# Machine-learning estimates (not first-principles results)

Q: What does ML-r²SCAN+rVV10 with HSE06 band edges give for tetragonal Ba2ZrO4(001) on top of cubic BaO(100)?
A: The valence-band edge of Ba2ZrO4 above that of BaO is -0.69 eV.